| Compound | Symmetry | System | Theory | Result |
|---|---|---|---|---|
| Zn₂Ta | I4/mmm, #139 | (100) slab | an ML model of the study of adsorption in HSE06 (starting from r²SCAN+rVV10's structures) | adsorption energy of S by HSE06 -2.75 eV |
| PtCoSn | Pnma | (101) surface | an ML model of the study of adsorption in HSE06+D4 (starting from r²SCAN's structures) | adsorption energy of S by HSE06+D4 -1.30 eV |